Surrogate-model predictions for materials that may not exist (not calculations)

According to ML-hybrid DFT (HSE06), interstitial H in Mg2Ge in Fm-3m (remark: further charges may be stable) has a transition level above valence band (+1/0) of 0.38 eV.